Surrogate-model predictions

According to ML-estimated HSE06, the nearest-neighbour pair of the Mn-on-C substitution and a single O atom replacing C in 4H-SiC has a pair binding energy (Mn_C(0) + O_C(+1) → Mn_C–O_C(+1)) of 1.65 eV. According to estimated HSE06, N substituting for O and C at an interstitial site on neighbouring sites in wurtzite ZnO has a binding energy (positive if they attract) (between neutral defects) of 1.92 eV. At the ML-estimated HSE06 level, the F_S-Li_i pair in bulk 2H-MoS2 shows a binding energy (positive if they attract) (between neutral defects) of 0.79 eV. According to ML-estimated HSE06, substitutional C on the Hf site adjacent to interstitial Na in monoclinic HfO2 has a fixed-charge binding energy for C_Hf(+1) + Na_i(+1) → C_Hf–Na_i(+2) of 0.95 eV.